Learned estimates of DFT results (not first-principles results)

Formula	Symmetry	Method	Surface energy σ [J/m2]
(101) ThFe2Ti2 surface	Fddd, No. 70	ML-DFT (r2SCAN)	1.62
(11-2) AgHgMnTe3 surface	P-1, No. 2	ML-r2SCAN+rVV10	0.36
(10-12) MgHfN2 surface	P63/mmc, No. 194	ML-DFT (r2SCAN)	2.04
(114) B2SbAs surface	P-4m2, No. 115	ML-DFT (r2SCAN)	1.32
(110) CaLa2ZrSe6 surface	C2/c, No. 15	ML-r2SCAN+rVV10	0.63
(110) RbNa2VS4 surface	I-42m, No. 121	ML-r2SCAN+rVV10	0.36
(001) Na2ThP2 surface	P-1, No. 2	ML-DFT (r2SCAN)	0.42
(0001) Nb4In2C3 surface	P-3m1, No. 164	ML-r2SCAN+rVV10	0.89